Machine-learning estimates, not calculations

We ran estimated r²SCAN+rVV10 on Pnma PtSi(101) on Cmcm HfGe2(021) and found that its work per unit area to separate the interface into two free surfaces is 2.35 J m-2.
We ran estimated r²SCAN+rVV10 on Pm-3m YbPd(111) on R-3m CaGa2As2(10-14) (remark: this method failed a lab check: work of separation) and found that its work per unit area to separate the interface into two free surfaces is 1.77 J m-2.